NiSr3C4 (space group C2/m, #12), Va_Sr^×, Sr-rich by ML-r2SCAN -> defect formation energy 2.03 eV
CaHgCdF6 (space group P-6) by ML-r2SCAN -> energy of formation -2.78 eV per atom